Compound & Space group & Method & Result \\
\hline
Ba2LaDySi2H2O10 & Ibam & ML-DFT (r2SCAN) & average electron effective mass 1.07 m_e \\
PtGe/CdZnTe$_{2}$(110) Schottky junction & - & ML-DFT (r2SCAN) & interfacial energy per unit area (γ$_{int}$) 0.81 J/m² \\